Source of all values: a machine-learned model estimating the named method's output, not calculations or measurements. Some random noise has been added.

For one Bi atom in place of a host Si atom immediately neighbouring N occupying one Si site in SiGe, ordered as zinc blende (the real alloy is random), estimated HSE06 gives the defect-pair binding energy (all species neutral, positive for attraction) as 1.2 eV.
The binding energy that estimated HSE06 assigns to a pair of adjacent defects in Si (Fd-3m) comprising one Br atom in place of a host Si atom and Al at a site normally held by Si (remark: all defects neutral) is 2.1 eV.
In the case of the first-neighbour pair formed by an extra C atom between lattice sites and interstitial Cu in SiGe, ordered as zinc blende (the real alloy is random), the pair dissociation energy (energy needed to split the neutral pair into isolated neutral defects) from estimated HSE06 is 1.43 eV.
If you need the interfacial dopant segregation energy for substitutional Mg on the Si site where NbGe2 meets Si(111) (remark: an idealized interface), estimated r2SCAN gives -2.7 eV.
Note on a single BTeV defect in silicon: total binding energy (neutral cluster relative to all its separate neutral parts, positive if bound) with estimated HSE06 is about 3.92 eV.
According to estimated HSE06, the neutral-pair binding energy for a pair of adjacent defects in Ge comprising a substitutional Mg atom and one Cd atom in place of a host Ge atom equals 0.7 eV.
In the case of Sb(0001) on fluorite-type CoSi2(110) with a sheet density of 6.7e14 C atoms per cm² trapped beneath the film (remark: this method has passed no lab check, and failed one on pairs that react), the relaxed separation energy per unit area from estimated r2SCAN+rVV10 is 0.39 J/m².
Note on an interface between Cr3Ge and Ge(111) containing interstitial Cu (remark: an idealized interface): dopant segregation energy (best interface site relative to the semiconductor interior, negative if the interface is preferred) with estimated r2SCAN is about -1.5 eV.
In the case of an interface between Er3Si5 and Si(110) containing one Zn atom in an interstitial position (remark: an idealized interface), the segregation energy per atom (most stable interface position minus a position inside the semiconductor) from estimated r2SCAN is -2.5 eV.
For a layer of W(110) on a substrate of V-ended V3Si(001) (A15 structure) with a sheet density of 8.0e14 Cl atoms per cm² sandwiched between them (remark: this method has passed no lab check, and failed one on pairs that react), we find the estimated r2SCAN+rVV10 interfacial work of separation (both surfaces relaxed, impurity retained by the one that binds it more strongly) to be 0.6 J/m².
In the estimated r2SCAN description of the interface between Cu(111) and Sc-ended aluminium diboride-type ScB2(0001) containing 6.5 atoms/nm² of Ti (remark: not checked against measurements), the work of separation (relaxed, with the impurity staying on whichever surface gives the lower energy) is 3.04 J/m².
Applied to a substitutional Se atom at the Si(110) face beneath a layer of HfRu (relaxed from COD 1538250) (remark: an idealized interface), estimated r2SCAN gives the segregation energy (minimum dopant energy over interface sites minus its energy within the semiconductor) as -1.9 eV.
For the total association energy (energy released when the vacancy and all dopants come together, all species neutral) of a cluster of one N and three Sn substituted next to a vacancy in germanium, estimated HSE06 yields 3.69 eV.
In the estimated HSE06 description of the nearest-neighbour pair of Pt at a site normally held by Si and an interstitial W atom in Si (Fd-3m), the defect-pair binding energy (all species neutral, positive for attraction) is 1.4 eV.
